Q: What does ML-r2SCAN+rVV10 give for the (100) face of RbSCSb (Pnma) (from the bulk band edges)?
A: The VBM depth below vacuum is 4.36 eV.

Task: estimate the ML-HSE06 hybrid DFT result for the (211) face of SrLa2PtO5 (strontium lanthanum platinum oxide) (P4/mbm) (from the bulk band edges).
Answer: VBM depth below vacuum 4.87 eV

Task: estimate the ML-HSE06 hybrid DFT result for the (110) face of Ca2ZnTiO5 (calcium zinc titanium oxide) (Ima2) (from the bulk band edges).
Answer: VBM depth below vacuum 5.23 eV

Task: estimate the ML-HSE06 hybrid DFT result for the (121) face of Sr15Sn3B7P14F19 (P2/c) (from the bulk band edges).
Answer: VBM depth below vacuum 4.14 eV

Task: estimate the ML-r2SCAN+rVV10 result for the (1110) face of ordered MgTe0.2Se0.8 (I-4m2) (from the bulk band edges).
Answer: VBM depth below vacuum 5.97 eV

Task: estimate the ML-r2SCAN meta-GGA result for the (101) face of S (P43212) (from the bulk band edges).
Answer: VBM depth below vacuum 6.04 eV

Q: What does ML-HSE06 hybrid DFT give for the (10-14) face of ordered CaSe0.5S0.5 (R-3m) (from the bulk band edges)?
A: The VBM depth below vacuum is 5.22 eV.

Task: estimate the ML-r2SCAN+rVV10 result for the (001) face of Li2SeO3 (C2/c) (from the bulk band edges).
Answer: VBM depth below vacuum 6.07 eV

Q: What does ML-r2SCAN meta-GGA give for the (110) face of Sr2Sc2Te5 (strontium scandium telluride) (Immm) (from the bulk band edges)?
A: The VBM depth below vacuum is 4.66 eV.

Task: estimate the ML-HSE06 hybrid DFT result for the (10-1) face of CuCa5O6 (copper calcium oxide) (C2/m) (from the bulk band edges).
Answer: VBM depth below vacuum 4.91 eV

Q: What does ML-HSE06 hybrid DFT give for the (13-3) surface of LaTi3O6 (C2/c) (from the bulk band edges)?
A: The VBM depth below vacuum is 3.71 eV.

Task: estimate the ML-r2SCAN meta-GGA result for the (010) face of Na3TlF6 (sodium thallium fluoride) (P21/c) (from the bulk band edges).
Answer: VBM depth below vacuum 8.86 eV

Task: estimate the ML-r2SCAN meta-GGA result for the (131) face of BaPtF5 (barium platinum fluoride) (C2/c) (from the bulk band edges).
Answer: VBM depth below vacuum 6.28 eV

Q: What does ML-r2SCAN+U give for the (10-14) face of PtSnF6 (platinum tin fluoride) (R-3) (from the bulk band edges)?
A: The VBM depth below vacuum is 8.16 eV.

Q: What does ML-r2SCAN+U give for the (201) face of WO(AsO4) (Pna21) (from the bulk band edges)?
A: The VBM depth below vacuum is 7.61 eV.

Q: What does ML-HSE06 hybrid DFT give for the (100) face of In4GeS4 (Pa-3) (from the bulk band edges)?
A: The VBM depth below vacuum is 6.32 eV.

Task: estimate the ML-r2SCAN+rVV10 result for the (010) face of K2Be3SiAs4 (C222) (from the bulk band edges).
Answer: VBM depth below vacuum 1.72 eV

Task: estimate the ML-HSE06 hybrid DFT result for the (010) face of Sr2Sc2O5 (strontium scandium oxide) (P21/c) (from the bulk band edges).
Answer: VBM depth below vacuum 5.39 eV

Task: estimate the ML-HSE06 hybrid DFT result for the (001) surface of Cu2HfF8 (I222) (from the bulk band edges).
Answer: VBM depth below vacuum 10.39 eV

Task: estimate the ML-HSE06 hybrid DFT result for the (110) surface of MgBeSe2 (Pmc21) (from the bulk band edges).
Answer: VBM depth below vacuum 6.52 eV

Task: estimate the ML-HSE06 hybrid DFT result for the (0001) face of BaSrAsI (R3m) (from the bulk band edges).
Answer: VBM depth below vacuum 5.14 eV

Task: estimate the ML-HSE06 hybrid DFT result for the (102) face of Cu2ZnGeS4 (I-42m) (from the bulk band edges).
Answer: VBM depth below vacuum 5.99 eV

Task: estimate the ML-HSE06 hybrid DFT result for the (210) surface of ScB2Sb6AsS14 (Pnma) (from the bulk band edges).
Answer: VBM depth below vacuum 6.05 eV

Task: estimate the ML-HSE06 hybrid DFT result for the (001) surface of ScGaO3 (C2/c) (from the bulk band edges).
Answer: VBM depth below vacuum 7.51 eV

Task: estimate the ML-HSE06 hybrid DFT result for the (221) face of CaPtO2 (calcium platinum oxide) (P4/mbm) (from the bulk band edges).
Answer: VBM depth below vacuum 4.91 eV

Task: estimate the ML-HSE06 hybrid DFT result for the (100) face of Ni4Ta2O9 (nickel tantalum oxide) (Pbcn) (from the bulk band edges).
Answer: VBM depth below vacuum 6.62 eV

Q: What does ML-HSE06 hybrid DFT give for the (410) face of AgSbSeS (Pnma) (from the bulk band edges)?
A: The VBM depth below vacuum is 5.74 eV.

Q: What does ML-HSE06 hybrid DFT give for the (01-12) surface of AlWN3 (R-3) (from the bulk band edges)?
A: The VBM depth below vacuum is 5.92 eV.

Task: estimate the ML-HSE06 hybrid DFT result for the (211) surface of AgI3O8 (I-4) (from the bulk band edges).
Answer: VBM depth below vacuum 7.13 eV

Task: estimate the ML-HSE06 hybrid DFT result for the (110) face of Al6Sb4Te3As4 (I-42d) (from the bulk band edges).
Answer: VBM depth below vacuum 5.21 eV

Task: estimate the ML-r2SCAN meta-GGA result for the (110) surface of Ca3In2P4 (C2/c) (from the bulk band edges).
Answer: VBM depth below vacuum 3.90 eV

Task: estimate the ML-r2SCAN meta-GGA result for the (010) face of LiAc2NbO6 (lithium actinium niobium oxide) (P21/c) (from the bulk band edges).
Answer: VBM depth below vacuum 6.37 eV